amorphous La51Al26Si17Sb6 oxide was studied in ML-r2SCAN meta-GGA (remark: a learned potential made the glass), where its low-frequency dielectric constant equals 16.

Within ML-r2SCAN meta-GGA, Li$_{6}$AtBr$_{5}$ (C2/m) is found to have a r2SCAN electronic dielectric constant of 3.4.

amorphous Si66Mg30Ti4 oxide was studied in ML-HSE06 hybrid DFT (remark: a learned potential made the glass), where its estimated energy gap including band tails equals 4.7 eV.

Rh$_{2}$Se$_{3}$O$_{9}$ (Cc) was studied in ML-r2SCAN meta-GGA, where its enthalpy of formation equals -0.8 eV atom⁻¹.